Surrogate-model predictions

formula, method, remark, work of separation [J/m²]
film of α-MoB (001) on pyrite-type PdSb2 (110), ML-estimated r²SCAN+rVV10, -, 2.44
film of Heusler Co2MnGe (110) on rutile IrO2 (100), ML-estimated r²SCAN+rVV10, -, 3.37
film of cubic Co2MnGa (110) on monoclinic Pd7Se2 (001), ML-estimated r²SCAN+rVV10, -, 3.04
I4/mcm Pt3Ge(101) on R-3m HgIn(01-12), ML-estimated r²SCAN+rVV10, -, 2.21
I4/m Ti5Se4(100) on I41/amd SrCu2O2(100), ML-estimated r²SCAN+rVV10, this method failed a lab check: work of separation, 0.76
Os(0001) on HfGeO4(112) (scheelite structure), ML-estimated r²SCAN+rVV10, this method failed a lab check: a work of adhesion's change between two substrates, 1.99
film of hexagonal BaNiO3 (10-10) on β-K2SO4 (100), ML-estimated r²SCAN+rVV10, -, 0.66
film of rhombohedral PdCoO2 (0001) on cubic Li2AgSb (110), ML-estimated r²SCAN+rVV10, this method failed a lab check: work of separation, 3.07
film of antifluorite Rh2P (111) on body-centered tetragonal In (110), ML-estimated r²SCAN+rVV10, -, 2.15
Pnnm Pd2B(010) on R-3m NaHF2(01-12), ML-estimated r²SCAN+rVV10, this method failed a lab check: work of separation, 0.41
film of cubic GaN (110) on cubic PbTe (110), ML-estimated r²SCAN+rVV10, -, 1
film of trigonal HfTe2 (0001) on trigonal CaIr2P2 (0001), ML-estimated r²SCAN+rVV10, this method failed a lab check: work of separation, 0.92
P63/mcm Zr5Al3C(10-10) on Fm-3m Li2O(111), ML-estimated r²SCAN+rVV10, this method failed a lab check: work of separation, 0.69
film of hexagonal MoN (11-20) on aragonite-type NdBO3 (011), ML-estimated r²SCAN+rVV10, this method failed a lab check: work of separation, 1.95
film of trigonal Ti2O (10-10) on orthorhombic KAs (001), ML-estimated r²SCAN+rVV10, this method failed a lab check: work of separation, 2.07
Na (110) coating on Hf-ended SrHfO3 (101) (orthorhombic perovskite type), ML-estimated r²SCAN+rVV10, this method failed a lab check: a work of adhesion's change between two substrates, 0.8